A fitted model's guesses for known or invented materials (not calculations):

## rhombohedral Na3TaSeO3 (R3m)
ML-r2SCAN+rVV10 shifted to the HSE06 gap results
Abbe number Vd: 24.6

## CoRuF6 (R-3)
ML-HSE06 results
below-gap reflectance: 0.0633